Machine-learning estimates, not calculations

ML-HSE06 predicts that In interstitial in the +1 charge state in CdTe (zinc-blende) has an activation energy for migration of 0.92 eV.

ML-r2SCAN gives interstitial Lu diffusion in SnO2 (P42/mnm) (rutile, charge +3) a migration barrier of 1.57 eV.

ML-predicted r2SCAN predicts that substitutional Li on the Ag sublattice diffusing with a Ag vacancy in Ag (fcc) has a migration energy of 0.44 eV.

surrogate r2SCAN predicts that the +2 state of W on interstitial sites in Ge (diamond-cubic) has a migration enthalpy of 1.12 eV.

ML-estimated r2SCAN predicts that interstitial Pd atoms in charge state +1 in Ga2O3 (C2/m) (β-phase) has an energy barrier for diffusion (excluding formation) of 0.29 eV.

ML-predicted r2SCAN gives the -2 state of C_Se–V_Se pair in zinc-blende ZnSe a hopping barrier for long-range diffusion of 2.34 eV.

ML-HSE06 predicts that niobium migration by the interstitial mechanism in MoS2 (P63/mmc) (bulk 2H, charge +1) has a migration barrier of 1.41 eV.

ML-estimated r2SCAN gives mobile interstitial Lu, q = +3 in WSe2 (bulk 2H) a rate-limiting migration barrier of 1.58 eV.

ML-predicted r2SCAN gives C_i in charge state +4 in ZrO2 (tetragonal) a migration barrier of 1.44 eV.

ML-predicted r2SCAN gives interstitial Be diffusion in InGaAs2 (P-4m2) (ordered zinc-blende, charge 0) a diffusion barrier of 0.8 eV.

ML-predicted r2SCAN gives S atom at an interstitial site in the +2 charge state in litharge-type SnO a migration energy of 1.06 eV.

ML-estimated HSE06 predicts that Ta_i in the 0 charge state in GaSb (F-43m) (zinc-blende) has a hopping barrier for long-range diffusion of 1.48 eV.

ML-estimated HSE06 gives Sn_int carrying total charge +1 in ZnTe (zinc-blende) a diffusion barrier of 0.94 eV.

ML-predicted r2SCAN predicts that Mn migration by the interstitial mechanism in SiC (F-43m) (3C, charge 0) has a migration energy of 2.38 eV.

ML-predicted r2SCAN gives Pd migration by the interstitial mechanism in La2O3 (P-3m1) (hexagonal, charge +1) an energy barrier for diffusion (excluding formation) of 0.71 eV.

estimated r2SCAN predicts that mobile interstitial Sb in the +1 charge state in In2O3 (bixbyite) has an energy barrier for diffusion (excluding formation) of 1.13 eV.

ML-estimated r2SCAN gives interstitial Mo in charge state +6 in GeO2 (P42/mnm) (rutile) a kinetic barrier to long-range diffusion of 1.69 eV.

estimated HSE06 gives the Se_O-V_O pair, q = +2 in TiO2 (P42/mnm) (rutile) a long-range migration barrier of 1.84 eV.

ML-predicted HSE06 gives interstitial bismuth diffusion in HfSiO4 (I41/amd) (zircon-type, charge +5) a migration barrier of 2 eV.

estimated HSE06 gives Fe migration by the vacancy mechanism in ZnO (P63mc) (wurtzite, on Zn's site, paired with a vacancy of Zn, charge -1) a migration barrier of 1.19 eV.

ML-r2SCAN gives Hf interstitial [+4] in BAs (F-43m) (zinc-blende) a kinetic barrier to long-range diffusion of 2.72 eV.

ML-predicted r2SCAN gives the +3 state of interstitial Fe in LaAlO3 (R-3c) (rhombohedral) an energy barrier for diffusion (excluding formation) of 2.22 eV.